Estimated by a model fitted to DFT

Crystal & Space group & Case & Theory & Result \\
\hline
beta-Si3N4 & P63/m & P at a site normally held by Si and Ca occupying one Si site on neighbouring sites & surrogate HSE06 & binding energy for all-neutral constituents 4.8 eV \\
bixbyite In2O3 & - & N replacing an O atom next to substitutional P on the O sublattice & estimated HSE06 & E_B (neutral) 1.94 eV \\